According to ML-G0W0 with spin-orbit coupling, B6 Be1 Mg2 O12 in P4₂/m has an estimated bandgap of 9.21 eV.
According to ML-HSE06, Mo1 O32 Pb2 Tc1 Zr12 in C2 has an estimated bandgap of 2.52 eV.
At the ML-GW (G₀W₀@r2SCAN) level, β-eucryptite (LiAlSiO₄) in P6₄22 shows an estimated bandgap of 8.56 eV.
According to ML-HSE06, F2 S1 Sr2 in P-3m1 has an estimated bandgap of 4.70 eV.
According to ML-DD-r2SCANH with spin-orbit coupling, Ba4 N12 Si3 Sr8 in P-6 has an estimated bandgap of 2.11 eV.
At the ML-HSE06 level, Mo2Ge3O12 in P21/c shows an estimated bandgap of 3.17 eV.
At the ML-HSE06 level, Ni2VTe3 in P21/m shows an estimated bandgap of 0.00 eV.
At the ML-HSE06 level, Li6InN3 in Pnma shows an estimated bandgap of 2.54 eV.
According to ML-HSE06, In1 Pd1 Zr6 in I4/mmm has an estimated bandgap of 0.00 eV.
At the ML-HSE06 level, Hg3GeO5 in I4/mcm shows an estimated bandgap of 1.30 eV.
According to ML-HSE06, Th2O3S in P4/nmm has an estimated bandgap of 3.30 eV.
At the ML-HSE06 level, F1 In1 Li1 O4 P1 in C2/c shows an estimated bandgap of 5.54 eV.
At the ML-HSE06 level, O7 P1 Ti1 V1 in R-3m shows an estimated bandgap of 3.10 eV.
According to ML-HSE06, Cd1 Ga3 N5 Si1 in I-4 has an estimated bandgap of 3.04 eV.
According to ML-GW (G₀W₀@r2SCAN), Bi2 Br1 O4 Y1 in P4/mmm has an estimated bandgap of 2.76 eV.
According to ML-HSE06, Ge1 Na1 O4 Rh1 in P2₁/m has an estimated bandgap of 3.61 eV.
According to ML-HSE06, Ag(O2)F2 in C2/m has an estimated bandgap of 2.43 eV.
At the ML-HSE06 level, Br2 H8 N2 O2 Sn1 in P2₁/m shows an estimated bandgap of 3.86 eV.
According to ML-HSE06, SrMgZn2Si2 in P-3m1 has an estimated bandgap of 0.00 eV.
At the ML-HSE06 level, Ba6 Br2 I1 N3 in P-3m1 shows an estimated bandgap of 1.90 eV.
At the ML-HSEsol level, Ga1 La8 Sb7 Te32 Zn16 in P1 shows an estimated bandgap of 1.05 eV.
According to ML-HSEsol, Sr16Cd7SnP16 in P1 has an estimated bandgap of 1.21 eV.
According to ML-HSE06, La1 O4 Pa3 in Pm-3m has an estimated bandgap of 0.00 eV.
At the ML-HSE06 level, LiTiP2O7 in P21 shows an estimated bandgap of 3.24 eV.
At the ML-HSE06 level, Br3 Ca1 Fr1 in Pm-3m shows an estimated bandgap of 5.61 eV.
According to ML-HSE06, NaLiUCl6 in P-31c has an estimated bandgap of 3.31 eV.
According to ML-DD-RSH-CAM with spin-orbit coupling, yttrium(III) selenite (Y₂(SeO₃)₃) in P-1 has an estimated bandgap of 7.27 eV.
According to ML-HSE06, O6 Sb1 Sc1 Sr2 in I4/m has an estimated bandgap of 5.67 eV.
According to ML-HSE06, Ca1 Ga2 N4 Ti1 in R-3m has an estimated bandgap of 1.48 eV.
At the ML-PBE0 level, ordered Rb₁.₅Na₀.₅TeO₃ in P-3m1 shows an estimated bandgap of 5.43 eV.
At the ML-HSE06 level, Be4 O7 Rb1 Sb1 in P6₃mc shows an estimated bandgap of 5.77 eV.
According to ML-HSE06, CdGa2TePd3Se6 in R3 has an estimated bandgap of 0.99 eV.